Compound & Space group & System & Theory & Remark & Result \\
\hline
CaMg$_{3}$O$_{6}$Pt & R-3c & missing Ca atom & ML-DD-RSH-CAM & further charges may be stable & acceptor ionization energy (0/-) 1.31 eV \\
cubic Sc$_{4}$C$_{3}$(100) grown on stannite-type Ag$_{2}$ZnSnS$_{4}$(001) & - & - & ML-r2SCAN+rVV10 with HSE06 band edges & - & valence-band edge of Sc$_{4}$C$_{3}$ above that of Ag$_{2}$ZnSnS$_{4}$ 1.28 eV \\